ErWB4 in Cmmm, (001) surface by ML-RPBE -> RPBE-calculated nitrogen adsorption energy ΔE_N* -1.52 eV
amorphous La₂₁.₂Si₁₉.₅O₃₆.₂N₂₃.₁ by an ML model of a learned potential -> dens. 4.96 g cm⁻³
ordered Sr₀.₅Ca₁.₅YCoO₅ in C2/m, #12 by ML-r2SCAN+U -> electron effective mass m* 11.0 m₀
BiGa₂S₄ in P4/nnc, #126 by ML-r2SCAN+rVV10 -> E_f -0.72 eV/atom